These calculated values have been blurred a little, so none is exact

| compound | case | functional | remark | result |
|---|---|---|---|---|
| monoclinic HfO2 | Lu on Hf's site next to N on O's site | approximate HSE06 | - | fixed-charge binding energy for Lu_Hf(-1) + N_O(-1) → Lu_Hf–N_O(-2) -0.49 eV |
| 3C-SiC | vacant Si site next to a H_i interstitial | approximate HSE06 | v_Si–H_i can rearrange into a lower defect; v_Si can rearrange into a lower defect | binding energy for v_Si(0) + H_i(-1) → v_Si–H_i(-1) 4.31 eV |